A fitted model's guesses for known or invented materials.

[ML-r2SCAN+rVV10] Ge4H8CdCl2N8 (P2_1/c, #14): elastic constant (C44) = 18 GPa